Within ML-r²SCAN, ThTc2Se2 [Fddd] is found to have an E_coh per atom of 5.61 eV/atom.

Ti10RhSb5 [I422] was studied in ML-r²SCAN, where its E_coh per atom equals 4.68 eV/atom.